| compound | symmetry | functional | v$_l$ [km/s] |
|---|---|---|---|
| tetragonal Pt$_3$Ho$_5$ | P4/ncc, no. 130 | ML-r2SCAN | 3.03 |
| Ti3W2B4C3 | P-6m2 | ML-r2SCAN | 8.50 |
| tetragonal Ga$_4$Mg$_4$K | P4$_2$/nmc, no. 137 | ML-r2SCAN | 4.36 |
| Tl2BaO4 | Pnma | ML-r2SCAN | 4.25 |